Learned estimates of DFT results for materials that may not exist

a-Te43Sb21Si19Ti17 by ML-r2SCAN+rVV10 (remark: a learned potential made the glass) => density 5.02 g/cm^3
a-La2O3-TeO2-GeO2 (molar ratio 48.1:35.6:16.3) by ML-r2SCAN+rVV10 (remark: a learned potential made the glass) => density 5.86 g/cm^3
a-MgO-In2O3-Ga2O3 (molar ratio 66.7:18:15.3) by ML-r2SCAN+rVV10 (remark: a learned potential made the glass) => density 4.84 g/cm^3
a-WO3-GeO2-TiO2-HfO2 (molar ratio 42:35:13:10) by ML-r2SCAN+rVV10 (remark: a learned potential made the glass) => density 4.95 g/cm^3
a-Zn0.64Sn0.36O1.36 by ML-r2SCAN+rVV10 (remark: a learned potential made the glass) => density 6.12 g/cm^3
a-SiO2-Ga2O3-In2O3-SnO2 (molar ratio 48.3:22.8:15.2:13.8) by ML-r2SCAN+rVV10 (remark: a learned potential made the glass) => density 4.60 g/cm^3
Co41Zr40Ni19 metallic glass by ML-DFT (r2SCAN) (remark: a learned potential made the glass) => density 7.83 g/cm^3
amorphous Co53Si25Ta22 oxide by ML-r2SCAN+rVV10 (remark: a learned potential made the glass) => density 5.22 g/cm^3
a-Y0.69Si0.31O1.37N0.19 by ML-r2SCAN+rVV10 (remark: a learned potential made the glass) => density 4.51 g/cm^3
amorphous ZrO2/Al2O3-doped SiO2 (15.6 mol% ZrO2 and 4.2 mol% Al2O3) by ML-r2SCAN+rVV10 (remark: a learned potential made the glass) => density 2.64 g/cm^3
Co59Fe32Al9 metallic glass by ML-DFT (r2SCAN) (remark: a learned potential made the glass) => density 7.91 g/cm^3
amorphous Sb12Se88 by ML-r2SCAN+rVV10 (remark: a learned potential made the glass) => density 4.52 g/cm^3